compound & symmetry & case & method & remark & result \\
\hline
Mn2V4SiGeMo2 & R3m & - & ML-r²SCAN, quasi-harmonic to first order & - & mean linear thermal expansion at 300 K by r2SCAN 8 10⁻⁶/K \\
Ag7Mg(P2O7)4 & C2 & - & ML-r2SCAN meta-GGA & - & hole mass 6 m_e \\
ScTaTeO6 & P312 & - & ML-r2SCAN meta-GGA & - & hole mass 1.0 m_e \\
amorphous La70Hf22Zr8 oxynitride with 23% N & - & - & ML-r²SCAN with HSE06's shift & a learned potential made the glass; this method failed a lab check & predicted Tauc gap 3.4 eV \\
largely disordered SrMg gate on ZrO2 & - & - & ML-r2SCAN meta-GGA & a learned potential made the glass; this method failed a lab check & effective work function 3.5 eV \\
CsKSiTeS2 & C2/m & - & ML-r²SCAN+rVV10 & - & hole mass 1.7 m_e \\
glassy Zr0.67Ge0.17La0.16O1.92 & - & - & ML-r2SCAN meta-GGA & a learned potential made the glass & static dielectric constant 21 \\
amorphous Sb18S59Se23 & - & - & an ML model of a learned potential & - & density 3.5 g/cm³ \\
glassy Si0.66B0.18Ge0.16O1.91 & - & - & ML-r²SCAN+rVV10 & a learned potential made the glass & formation energy -2.7 eV/atom \\
(10-10)-oriented Nb3S surface & P63/mmc & - & ML-r2SCAN meta-GGA & - & work function 4.1 eV \\
Sc14CuNiC7Se4 & P422 & - & ML-r2SCAN meta-GGA & - & plasma frequency 1.6 eV \\
ScNiBN & P4/nmm & neutral scandium vacancy (V_Sc), Sc-rich & ML-r2SCAN meta-GGA & - & formation energy 4.3 eV \\
ScYO3 & R-3c & - & ML-r²SCAN+U+rVV10 & - & shear modulus 78 GPa \\
bilayer NiTl2S4 & - & - & ML-r²SCAN+rVV10 & this method failed a lab check & work of separation 0.38 J/m² \\
Ta on top of Ga2AsSb(110) & - & - & ML-r2SCAN meta-GGA & - & interface energy 0.5 J/m² \\
glassy SiAlOxNy (Si:Al = 55:45, O:N = 95:5) & - & - & ML-r²SCAN+rVV10 & a learned potential made the glass & density 2.6 g/cm³ \\